{"compound": "monoclinic BaLa2TeO7 (100) surface", "space_group": "P2_1/c", "method": "ML-r2SCAN meta-GGA", "surface energy [J/m²]": 0.9}
{"compound": "P-3m1 La2O3 (0001) on top of R3m Sb2TeSe2 (0001)", "method": "ML-r2SCAN+rVV10", "remark": "this method failed a lab check", "work of separation [J/m²]": 0.3}
{"compound": "amorphous 80.2TeO2–19.8Nb2O5 (mol%)", "method": "an ML model of a learned potential", "density [g/cm³]": 4.7}
{"compound": "Mo4RuSi3", "space_group": "I4/mcm", "system": "(411) surface", "method": "ML-r2SCAN meta-GGA", "surface energy [J/m²]": 2.5}
{"compound": "body-centered cubic niobium", "system": "dilute Y impurity", "method": "ML-r2SCAN meta-GGA", "heat of solution from its element [eV]": 1.5}
{"compound": "Tm3Rh4Ge13", "space_group": "Pm-3n", "method": "ML-r2SCAN meta-GGA", "shear modulus [GPa]": 57}
{"compound": "tetragonal HfInBi2", "space_group": "P4/mmm", "method": "ML-r2SCAN+rVV10", "plasma frequency [eV]": 6.1}
{"compound": "orthorhombic ZnGeSiO5 (100) surface", "space_group": "Pcca", "method": "ML-r2SCAN meta-GGA", "surface energy [J/m²]": 1.0}
{"compound": "ML Bi2Se3/Al (111)", "method": "ML-r2SCAN+rVV10", "unrelaxed work of separation [J/m²]": 0.5}
{"compound": "P-6m2 TaN(10-11) on I41/a CaMoO4(101)", "method": "ML-r2SCAN+rVV10 with HSE06 band edges", "remark": "this method failed a lab check", "electron barrier [eV]": 0.2}
{"compound": "monoclinic In4SN4O", "space_group": "C2/c", "method": "ML-r2SCAN meta-GGA", "electronic permittivity by r2SCAN": 7.7}
{"compound": "Ge0.875Si0.125/Ge0.84375Si0.15625, strained to Ge0.9Sn0.1 (001)", "method": "ML-HSE06 + SOC", "remark": "this method failed a lab check", "hole barrier from the first layer into the second [eV]": 0.0}